# A fitted model's guesses for known or invented materials (not simulated directly)

Formula  Symmetry  System  Method  Result
KAuO2  P-1  (010) surface  ML-r2SCAN+rVV10  ionization potential 3.25 eV
triclinic C$_{14}$H$_{15}$F$_{6}$RhO  No. 2  -  ML-r2SCAN+rVV10  estimated band gap 2.68 eV